These calculated values have been blurred a little, so none is exact.

The migration barrier (in all three dimensions) obtained with approximate r2SCAN for Cl migration by the vacancy mechanism in ZnSe (F-43m, zinc-blende, on Se's site, paired with a vacancy of Se, charge +3) (remark: The guest and the vacancy have formal charges of one sign, so they may repel, and be kept together only by the definition) is about 1.29 eV.
We report the approximate HSE06 binding energy (positive if they attract) (between neutral defects) for Ag on Zn's site next to a vacancy of S in zinc-blende ZnS (F-43m) as 1.82 eV.
[approximate HSE06] The binding energy (positive if they attract) (C_O(0) + Li_i(+1) → C_O–Li_i(+1)) for C on O's site next to interstitial Li in β-Ga2O3 (C2/m) is 0.50 eV.
Going by approximate r2SCAN, the transition level above valence band (+1/0) for F at an interstitial site next to a Sn-for-Si substitution in alpha-quartz silicon(IV) oxide (P3$_{2}$21, #154) (remark: Sn_Si–F_i(+1) can rearrange into a lower defect; Sn_Si–F_i can rearrange into a lower defect; the host may rearrange around Sn_Si–F_i(+1)) should be -0.8 eV.
Evaluating the segregation energy per defect for a Σ5(210) grain boundary in copper with carbon segregated to interstitial site 1 with approximate r2SCAN gives about -0.7 eV.
[approximate HSE06] The migration barrier (in all three dimensions) for Ti$_{\mathrm{i}}$ diffusion in rhombohedral lanthanum aluminium oxide (LaAlO$_{3}$) (R$\bar{3}$c, #167, rhombohedral, net charge +4) (remark: In r2SCAN a form with the displaced host atom further from the guest, or the host further rearranged, lies up to 0.3 eV below the lowest compact form) is 2.14 eV.
Method: approximate r2SCAN; property: migration barrier (within the (0 0 1) plane); structure: Zr$_{\mathrm{i}}$ diffusion in rhombohedral yttrium oxide fluoride (YOF) (R$\bar{3}$m, #166, rhombohedral, doubly positive, unpaired electrons: 2) (remark: In r2SCAN the search met a form with two or more host atoms on other elements' sites, 4.4 eV under the path's top; If the spin changes on the way, to 0 unpaired electrons, the barrier in r2SCAN could be as low as 4.44 eV; If the spin changes on the way, to 0 unpaired electrons, the barrier in HSE06 could be as low as 4.43 eV); value: about 4.9 eV.
Approximate r2SCAN | Co migration by the vacancy mechanism in TiC (Fm-3m, rock-salt, on Ti's site, paired with a vacancy of Ti) (remark: The search reached its limit of time before it had tried every likely hop, so a lower path is likelier than usual; The C atoms round a vacancy of Ti can bond to each other in many ways, of which a search meets only some) | top of the highest hop in which the guest moves | about 6.2 eV
The approximate r2SCAN value of the migration barrier (in all three dimensions) for vacancy-assisted diffusion of substitutional Ni on Zn sites in cubic zinc monosulfide (ZnS) (F$\bar{4}$3m, #216, zinc-blende, doubly negative, unpaired electrons: 2) is 1.71 eV.
